Formula & Method & Remark & Result \\
\hline
single-layer phosphorene in contact with Ru (11$\bar{2}$0) & ML-r²SCAN+rVV10 & - & unrelaxed work of adhesion 6.09 J m⁻² \\
amorphous Si78B22 oxynitride with 17% N & ML-r²SCAN+rVV10 & a learned potential made the glass & volumetric mass density 2.24 g/cc \\